Surrogate-model predictions

rutile SnO2 (P42/mnm), Cd on Sn's site next to F on O's site / ML-DFT-HSE06 (remark: shallow levels aren't counted) / transition level above valence band (0/-1) 0.9 eV
m-HfO2, Al-on-Hf substitution next to an interstitial Cu atom / estimated DFT-HSE06 (remark: shallow levels aren't counted) / transition level above valence band (+2/+1) 0.81 eV
sinoite (Si2N2O), antisite O on the Si sublattice next to a Sc-on-Si substitution / ML-estimated DFT-HSE06 (remark: shallow levels aren't counted) / transition level above valence band (+1/0) 1.2 eV
2H-WS2 (P63/mmc), Ti on W's site next to interstitial vanadium (V, which isn't a vacancy) / ML-estimated DFT-HSE06 (remark: shallow levels aren't counted) / transition level above valence band (0/-1) 1.48 eV
α-quartz SiO2 (P3221), Ge-on-Si substitution next to a Na-on-Si substitution / ML-estimated DFT-HSE06 (remark: shallow levels aren't counted) / transition level above valence band (-2/-3) 4.03 eV
c-Si, substitutional Bi atom next to an interstitial Cr atom / ML-estimated DFT-HSE06 (remark: shallow levels aren't counted) / transition level above valence band (+2/+1) 0.53 eV
zinc-blende GaP (F-43m), O-on-P substitution next to a Ta-on-Ga substitution / estimated DFT-HSE06 (remark: shallow levels aren't counted) / transition level above valence band (+1/0) 1.41 eV
zinc-blende ZnS (F-43m), O on S's site next to a vacancy of Zn / ML-DFT-HSE06 (remark: shallow levels aren't counted) / transition level above valence band (0/-1) 0.91 eV
β-Ga2O3 (C2/m), Sn-on-Ga substitution next to an interstitial Fe atom / estimated DFT-HSE06 (remark: shallow levels aren't counted) / transition level above valence band (+3/+2) 1.69 eV
monoclinic ZrO2 (P21/c), Ga-on-Zr substitution next to a Mo-on-Zr substitution / estimated DFT-HSE06 (remark: shallow levels aren't counted) / transition level above valence band (+3/+2) 0.17 eV
wurtzite GaN, Ag-on-Ga substitution next to an interstitial Mn atom / estimated DFT-HSE06 (remark: shallow levels aren't counted) / transition level above valence band (0/-1) 2.67 eV
bixbyite In2O3, Ta-on-In substitution next to an interstitial Cr atom / ML-estimated DFT-HSE06 (remark: shallow levels aren't counted) / transition level above valence band (+3/+2) 1.61 eV
cubic Y2O3 (Ia-3), C-on-O substitution next to an interstitial Co atom / ML-estimated DFT-HSE06 (remark: shallow levels aren't counted) / transition level above valence band (0/-1) 3.55 eV
wurtzite ZnO (P63mc), vacancy of Zn next to interstitial vanadium (V, which isn't a vacancy) / estimated DFT-HSE06 (remark: shallow levels aren't counted) / transition level above valence band (+2/+1) 0.2 eV
zinc-blende Si0.5Ge0.5 (F-43m), Al-on-Ge substitution next to an interstitial F atom, alloy with ordered site occupancy / ML-DFT-HSE06 (remark: shallow levels aren't counted) / transition level above valence band (0/-2) 0.92 eV
zinc-blende ZnSe (F-43m), Cl on Se's site next to Y on Zn's site / surrogate DFT-HSE06 (remark: shallow levels aren't counted) / transition level above valence band (+2/0) 2.19 eV